At the ML-r²SCAN+rVV10 with HSE06 band edges level, a tetragonal SnO₂(101)/tetragonal Ba₂SnO₄(001) stack shows an E_v(SnO₂) - E_v(Ba₂SnO₄) of -0.57 eV.

According to ML-r²SCAN+rVV10 with HSE06 band edges, an orthorhombic SrZnO₂(001)/orthorhombic Sb₂Se₃(100) stack has an E_v(SrZnO₂) - E_v(Sb₂Se₃) of -1.48 eV.

At the ML-r²SCAN+rVV10 with HSE06 band edges level, an orthorhombic CsS(101)/cubic Si(110) stack, fit 3 shows an E_v(CsS) - E_v(Si) of -0.92 eV.

At the ML-r²SCAN+rVV10 with HSE06 band edges level, a β-Mg₂Si(111)/orthorhombic RuAs₂(010) stack, fit 2 shows an E_v(Mg₂Si) - E_v(RuAs₂) of 0.62 eV.

At the ML-r²SCAN+rVV10 with HSE06 band edges level, an orthorhombic perovskite YScO₃(110)/tetragonal AgTcO₄(101) stack, fit 2 shows an E_v(YScO₃) - E_v(AgTcO₄) of 0.58 eV.

At the ML-r²SCAN+rVV10 with HSE06 band edges level, a chalcopyrite CaGeN₂(001)/HgWO₄(112) [I4₁/a] stack shows an E_v(CaGeN₂) - E_v(HgWO₄) of 1.60 eV.

At the ML-r²SCAN+rVV10 with HSE06 band edges level, a tetragonal CdSnAs₂(110)/cubic CaF₂(110) stack, fit 2 shows an E_v(CdSnAs₂) - E_v(CaF₂) of 5.28 eV.

According to ML-r²SCAN+rVV10 with HSE06 band edges, P63mc CdS(10-10) on Pmn21 AgCu2PS4(010) has an E_v(CdS) - E_v(AgCu₂PS₄) of -0.59 eV.

At the ML-r²SCAN+rVV10 with HSE06 band edges level, a cubic KCl(110)/trigonal Se(101̄0) stack shows an E_v(KCl) - E_v(Se) of -2.06 eV.

At the ML-r²SCAN+rVV10 with HSE06 band edges level, Fd-3m ZnRh2O4(100) on Pm-3m ScF3(110) shows an E_v(ZnRh₂O₄) - E_v(ScF₃) of 4.02 eV.

According to ML-r²SCAN+rVV10 with HSE06 band edges, a cubic CuCl(110)/rhombohedral LaCuO₂(112̄0) stack has an E_v(CuCl) - E_v(LaCuO₂) of 0.77 eV.

At the ML-r²SCAN+rVV10 with HSE06 band edges level, a β-Li₃Sb(111)/monoclinic NiPS₃(001) stack shows an E_v(Li₃Sb) - E_v(NiPS₃) of 2.19 eV.

According to ML-r²SCAN+rVV10 with HSE06 band edges, a cubic LiI(100)/tetragonal InPS₄(100) stack has an E_v(LiI) - E_v(InPS₄) of 1.24 eV.

At the ML-r²SCAN+rVV10 with HSE06 band edges level, a cubic SrF₂(111)/TiRuSb(110) [F4̄3m] stack shows an E_v(SrF₂) - E_v(TiRuSb) of -5.92 eV.

At the ML-r²SCAN+rVV10 with HSE06 band edges level, Pnma GeSe(001) on Pmc21 AlGaN2(100) [wurtzite (11-20)] shows an E_v(GeSe) - E_v(AlGaN₂) of 1.74 eV.

At the ML-r²SCAN+rVV10 with HSE06 band edges level, P-4m2 AlInAs2(112) [zincblende (110)] on Pm-3m BaSnO3(100), fit 2 shows an E_v(AlInAs₂) - E_v(BaSnO₃) of 2.51 eV.

At the ML-r²SCAN+rVV10 with HSE06 band edges level, a rhombohedral RbHoO₂(101̄1)/trigonal CaZn₂P₂(101̄1) stack (remark: 4f levels left out) shows an E_v(RbHoO₂) - E_v(CaZn₂P₂) of -3.19 eV.

At the ML-r²SCAN+rVV10 with HSE06 band edges level, a cubic NaCl(110)/tetragonal Si₃Ge(112) [diamond structure (110)] stack shows an E_v(NaCl) - E_v(Si₃Ge) of -4.46 eV.

According to ML-r²SCAN+rVV10 with HSE06 band edges, Pmc21 AlInN2(010) [wurtzite (10-10)] on Fd-3m Si(100) has an E_v(AlInN₂) - E_v(Si) of -1.60 eV.

According to ML-r²SCAN+rVV10 with HSE06 band edges, a rhombohedral CaSnF₆(011̄2)/cubic Cu₃TaSe₄(110) stack has an E_v(CaSnF₆) - E_v(Cu₃TaSe₄) of -6.01 eV.

According to ML-r²SCAN+rVV10 with HSE06 band edges, Pnma NaMgF3(010) on P4/nmm LaCuOS(001) has an E_v(NaMgF₃) - E_v(LaCuOS) of -5.18 eV.

According to ML-r²SCAN+rVV10 with HSE06 band edges, Fd-3m C(110) on R-3m RbTmS2(10-14) (remark: 4f levels left out) has an E_v(C) - E_v(RbTmS₂) of 0.21 eV.

According to ML-r²SCAN+rVV10 with HSE06 band edges, a monoclinic Zn₃Mo₂O₉(001)/wurtzite-stannite Cu₂MgSiS₄(010) stack has an E_v(Zn₃Mo₂O₉) - E_v(Cu₂MgSiS₄) of -1.81 eV.

At the ML-r²SCAN+rVV10 with HSE06 band edges level, a cubic SrS(100)/monoclinic Ga₂O₃(100) stack, fit 2 shows an E_v(SrS) - E_v(Ga₂O₃) of 2.23 eV.